These calculated values have been blurred a little, so none is exact

We ran approximate HSE on P on C's site next to interstitial C in 4H-SiC (space group P63mc) (remark: P_C–C_i(+3) has rearranged away from the named sites) and found that its transition level above valence band (+3/+2) is 0.27 eV. We ran approximate HSE on a Cu interstitial defect paired with a Sr-on-Hf substitution (Cuᵢ–Sr_{Hf}) in monoclinic hafnium oxide (space group No. 14) and found that its binding energy (positive if they attract) (Fermi level at mid-gap) is 1.04 eV.